A fitted model's guesses for materials that may not exist (not simulated directly):

β-AlxIn1−xGaO3 (x = 0.5)/β-Ga2O3 interface (substrate: β-Al0.75In0.5Ga0.75O3(001)) | an ML model of a dielectric-dependent hybrid with spin–orbit coupling (remark: this method failed a lab check) | electron barrier from the first layer into the second: -0.07 eV
monoclinic Ag2TiO3 in C2/c | ML-G0W0 with spin-orbit coupling | predicted band gap: 2.64 eV
amorphous B38N62 at 2.151 g/cm³ | ML-r²SCAN+rVV10 (remark: a learned potential made the glass) | formation energy: -0.93 eV/atom
monoclinic Al2In3BiSe9 in C2 | ML-r²SCAN+rVV10, averaged at 300 K | mean hole mass: 1.72 mₑ
Au(111)/BiOBr monolayer junction | ML-r²SCAN+rVV10 | unrelaxed work of separation: 0.39 J/m²
hexagonal Ca2PtAs3 in P6/mmm | ML-r2SCAN | plasma frequency: 3.47 eV
orthorhombic Li2AuAsO4 in Pmn2_1 | ML-HSE06 | predicted band gap: 2.88 eV
Ni(B) alloy at 550 K | ML-r2SCAN | free energy of segregation to grain boundaries: -1.63 eV